## monoclinic C17H18Si4 (Cc)
ML-r2SCAN+rVV10 results
mh: 9.6 mₑ

## Mn2PbBr4 (Pbam)
ML-r2SCAN+U+rVV10 results
mh: 1.46 mₑ

## orthorhombic Ga2SrTe2Se2 (Cccm)
ML-r2SCAN+rVV10 results
mh: 0.60 mₑ

## tetragonal NiSrOS (P4/nmm)
ML-r2SCAN+rVV10, averaged at 300 K results
average effective mass of holes: 1.35 mₑ